Estimates, from a fitted model

ML-estimated temperature of fusion [K]
FeBiRh2 | 1354
NiSiYb | 1564
intermetallic Al2Ag | 936
calcium arsenide (Ca3As14) | 916
LiCo3 | 1292
silver calcium fluoride (Ag2CaF4) | 941
aluminum chromium oxide (Al0.01Cr0.99O0.88) | 2112
potassium calcium trichloride | 968
MnO7Sc4 | 2231
rubidium sodium selenide (RbNaSe) | 1083
CdGeHgS4 | 1078
Br2O5 | 378
calcium ytterbium germanide (CaYb10Ge9) | 1483
TmICl4 | 624
Bi2Rh3OSe | 1213
rubidium zinc tungsten bromide (Rb4ZnW2Br14) | 754
intermetallic BePt | 2059
molybdenum oxide (Mo4O9) | 1630
calcium nitride (CaN) [Fm-3m, No. 225] | 1495
intermetallic InNi5 | 1458
intermetallic Cd2La [P-3m1, No. 164] | 1218
rubidium manganese iodide (Rb3MnI5) | 723
SmRh5 | 2022
intermetallic ErZn2 | 1346